Calculated results with some random noise added

Within approximate DFT (r2SCAN), Hf_i migration in zinc-blende ZnS in #216 (4+ charge state) (remark: In r2SCAN a form with the displaced host atom further from the guest, or the host further rearranged, lies up to 0.3 eV below the lowest compact form) is found to have a migration barrier (in all three dimensions) of 0.39 eV. Within approximate hybrid DFT (HSE06), the yttrium–fluorine complex (Y_Zr–F_O) in m-zirconia is found to have a binding energy (positive if they attract) (F_O(0) + Y_Zr(-1) → F_O–Y_Zr(-1)) of 0.44 eV. Within approximate DFT (r2SCAN), vacancy-assisted diffusion of substitutional nitrogen on oxygen sites in zircon-type ZrSiO4 in #141 (1- charge state) (remark: At the highest saddle the closed shell isn't the lowest electronic state) is found to have a migration barrier (in all three dimensions) of 3.66 eV. The nitrogen–nitrogen complex (N_i–N_i) in monoclinic hafnium oxide was studied in approximate hybrid DFT (HSE06) (remark: N_i can rearrange into a lower defect), where its binding energy (positive if they attract) (N_i(-1) + N_i(-1) → N_i–N_i(-2)) equals 1.62 eV. Within approximate hybrid DFT (HSE06), Ge on Al's site next to interstitial O in α-Al2O3 in R-3c is found to have a binding energy (positive if they attract) (between neutral defects) of 1.84 eV. Pt migration by the interstitial mechanism in BN in P63/mmc (hexagonal, charge 0) was studied in approximate DFT (r2SCAN), where its migration barrier (within the (0 0 1) plane) equals 0.53 eV. Within approximate hybrid DFT (HSE06), F on O's site next to Ta on Hf's site in HfZrO4 in Pc (an ordered alloy) is found to have a transition level above valence band (+2/+1) of 4.18 eV. Au_i migration in 4H-silicon carbide in #186 (1+ charge state) was studied in approximate DFT (r2SCAN), where its migration barrier (within the (0 0 1) plane) equals 1.11 eV. Vacancy-assisted diffusion of substitutional beryllium on calcium sites in fluorite-type calcium fluoride in #225 (2- charge state) was studied in approximate DFT (r2SCAN), where its migration barrier (in all three dimensions) equals 2.02 eV. Within approximate hybrid DFT (HSE06), the carbon–beryllium complex (C_i–Be_C) in diamond (carbon) (remark: Be_C–C_i(+2) has rearranged away from the named sites; Be_C–C_i(0) has rearranged away from the named sites) is found to have a transition level above valence band (+2/0) of 2.45 eV. Within approximate hybrid DFT (HSE06), the vacancy–tin complex (Vac_O–Sn_Ga) in IGZO in #10 (ordered alloy) is found to have a binding energy (positive if they attract) (between neutral defects) of 0.58 eV. As_i migration in rhombohedral yttrium oxyfluoride in #166 (1- charge state) was studied in approximate DFT (r2SCAN) (remark: The lowest form's or the saddle's largest moves, in the smaller cell and then in HSE06, add up to over 0.8 Å, so HSE06's value is less sure), where its migration barrier (in all three dimensions) equals 0.66 eV.